ML-DD-RSH-CAM gives interstitial O in Mg3(GaO3)2 [R-3c] (remark: further charges may be stable) a transition level below conduction band (+1/0) of 4.52 eV.